compound	theory	valence offset (film less substrate) [eV]
cubic LuNiSb(100)/rhombohedral In$_{6}$WO$_{12}$(0001) stack	ML-r²SCAN+rVV10 with HSE06 band edges	3.89